Surrogate-model predictions

According to ML-HSE06, the Re_Mo-F_i pair in molybdenite (MoS2) (space group P63/mmc) (remark: shallow levels aren't counted) has a thermodynamic charge transition level (0/-1) from the valence band of 1.37 eV.
According to ML-estimated HSE06, Cu on Si's site next to interstitial K in α-quartz SiO2 (remark: shallow levels aren't counted) has a ε(0/-1) − E_V of 2.57 eV.
According to estimated HSE06, substitutional Ba on the Ge sublattice paired with a Mg_Ge substitution in quartz-type GeO2 (remark: shallow levels aren't counted) has a thermodynamic charge transition level (-2/-4) from the valence band of 4.54 eV.
According to ML-estimated HSE06, one Sr atom in place of a host Y atom immediately neighbouring one Be atom in an interstitial position in bixbyite Y2O3 (remark: shallow levels aren't counted) has a E(+2/+1) − E_VBM of 0.05 eV.
At the ML-HSE06 level, a nearest-neighbor pair of a cobalt interstitial and a Ga_Al substitution in wurtzite AlN (space group P63mc) (remark: shallow levels aren't counted) shows a (+1/0) level measured from the valence band maximum of 4.48 eV.
According to ML-HSE06, a complex of Hf replacing a La atom and a Na_La substitution in hexagonal La2O3 (remark: shallow levels aren't counted) has an energy of the -2/-3 transition above the valence band top of 5.07 eV.
At the ML-estimated HSE06 level, a nearest-neighbor pair of interstitial H and interstitial C in monoclinic HfO2 (space group P21/c) (remark: shallow levels aren't counted) shows a thermodynamic charge transition level (-1/-3) from the valence band of 4.79 eV.
According to surrogate HSE06, a C_i interstitial beside oxygen at a selenium site in 2H-WSe2 (space group P63/mmc) (remark: shallow levels aren't counted) has a 0/-1 thermodynamic level (from VBM) of 1.44 eV.
At the ML-HSE06 level, the N_Ge-K_i complex in zinc-blende SiGe (space group F-43m) (an ordered alloy) (remark: shallow levels aren't counted) shows a thermodynamic charge transition level (+1/0) from the valence band of 0.14 eV.
At the ML-predicted HSE06 level, a nearest-neighbor pair of an extra, interstitial potassium atom and a Fe_Ga substitution in zinc-blende GaAs (remark: shallow levels aren't counted) shows a thermodynamic +1/0 level above the valence band of 0.16 eV.
At the ML-estimated HSE06 level, B on Ga's site next to interstitial F in beta-Ga2O3 (remark: shallow levels aren't counted) shows a +1/0 charge-state transition energy above the VBM of 0.85 eV.
At the ML-predicted HSE06 level, substitutional silver on the cadmium sublattice next to a tin atom occupying a cadmium site in zinc-blende CdTe (remark: shallow levels aren't counted) shows a +1/-1 charge-state transition energy above the VBM of 1.18 eV.
According to ML-HSE06, N at a site normally held by Si in the first coordination shell of Ag substituting for Si in diamond cubic Si (space group Fd-3m) (remark: shallow levels aren't counted) has a transition level above valence band (0/-1) of 0.68 eV.
According to ML-predicted HSE06, a nearest-neighbor pair of a vacant Zr site and a Mg_Zr substitution in monoclinic ZrO2 (remark: shallow levels aren't counted) has a transition level above valence band (-2/-4) of 2.23 eV.
According to estimated HSE06, the 1NN complex of the B-on-Si substitution with one C atom in place of a host N atom in β-Si3N4 (space group P63/m) (remark: shallow levels aren't counted) has a transition level above valence band (0/-1) of 2.46 eV.
According to ML-predicted HSE06, Y on Zr's site next to Zr on O's site in HfZrO4 (space group Pc) (an ordered alloy) (remark: shallow levels aren't counted) has a location of ε(+3/+1) above the valence band edge of 3.32 eV.
At the ML-HSE06 level, the Be_i defect immediately neighbouring a single N atom replacing Ga in wurtzite GaN (remark: shallow levels aren't counted) shows a thermodynamic charge transition level (0/-1) from the valence band of 2.96 eV.
According to surrogate HSE06, a nearest-neighbor pair of interstitial Co and P in place of one Si atom in zircon-type ZrSiO4 (remark: shallow levels aren't counted) has a transition level above valence band (-2/-3) of 6.41 eV.
According to ML-HSE06, the Al_Si-Ga_O pair in hafnon (HfSiO4) (remark: shallow levels aren't counted) has a thermodynamic 0/-1 level above the valence band of 3.99 eV.
At the ML-predicted HSE06 level, C on the Se sublattice paired with one Ta atom in place of a host Zn atom at nearest-neighbour distance in zinc-blende ZnSe (remark: shallow levels aren't counted) shows a thermodynamic +1/0 level above the valence band of 0.2 eV.
According to ML-HSE06, a single F interstitial paired with C occupying one As site at nearest-neighbour distance in zinc-blende BAs (remark: shallow levels aren't counted) has a E(0/-2) − E_VBM of 1.3 eV.
At the surrogate HSE06 level, the nearest-neighbour pair of As on the O sublattice and a single C atom replacing Sn in α-SnO (space group P4/nmm) (remark: shallow levels aren't counted) shows a position of the +1/-1 level above the VBM of 0.54 eV.
At the surrogate HSE06 level, the nearest-neighbour pair of W substituting for Ga and the La-on-In substitution in InGaZnO4 (space group P2/m) (an ordered alloy) (remark: shallow levels aren't counted) shows a thermodynamic +2/+1 level above the valence band of 2.56 eV.
According to ML-HSE06, a complex of Y substituting for Ge and interstitial C in germanium (remark: shallow levels aren't counted) has a thermodynamic charge transition level (0/-1) from the valence band of 0.46 eV.